ML estimates for materials that may not exist (not first-principles results).

With ML-r2SCAN+rVV10, we obtain for melt-quenched amorphous Sn-Al-Ge-O (cation ratio Sn:Al:Ge = 62:27:11) (remark: a learned potential made the glass) a formation energy E_f of -2.1 eV/atom.

With ML-r2SCAN+rVV10, we obtain for melt-quenched amorphous S-Te-Ge-Al (28 at.% Te, 17 at.% Ge and 6 at.% Al, balance S) (remark: a learned potential made the glass) a formation energy E_f of -0.2 eV/atom.

Calculations on melt-quenched amorphous Co-H-Ti (34 at.% H and 27 at.% Ti, balance Co, 2.373 g/cc) with ML-r2SCAN+rVV10 (remark: a learned potential made the glass) yield a formation energy E_f of -0.1 eV/atom.

With ML-r2SCAN+rVV10, we obtain for melt-quenched amorphous IGTO (In:Ga:Sn = 64:32:4) (remark: a learned potential made the glass) a formation energy E_f of -1.8 eV/atom.

With ML-r2SCAN+rVV10, we obtain for melt-quenched amorphous Si-B-Al-Ge-O (cation ratio Si:B:Al:Ge = 32:23:23:22) (remark: a learned potential made the glass) a formation energy E_f of -2.6 eV/atom.

Calculations on amorphous Ge24Sn4Se72 with ML-r2SCAN+rVV10 (remark: a learned potential made the glass) yield a formation energy E_f of -0.2 eV/atom.

With ML-r2SCAN+rVV10, we obtain for amorphous P49S51 (remark: a learned potential made the glass) a formation energy E_f of -0.1 eV/atom.

With ML-DFT (r2SCAN), we obtain for a-Ga-Nb (45 at.% Nb, balance Ga) (remark: a learned potential made the glass) a formation energy E_f of -0.1 eV/atom.